Q: What does ML-HSEsol give for Na2SiO3 [Cmc21]?
A: The formation enthalpy is -2.51 eV/atom.